| Formula | Symmetry | Case | Theory | Remark | Result |
|---|---|---|---|---|---|
| DyBi2O4I | P4/mmm | Zr substituting for Dy | ML-r2SCAN with HSE06 band edges | further charges may be stable; 4f levels left out | acceptor ionization energy (−/0) 2.58 eV |
| Zr3Zn2In4 | C2/m | - | ML-DFT-r2SCAN | - | rigidity modulus 58 GPa |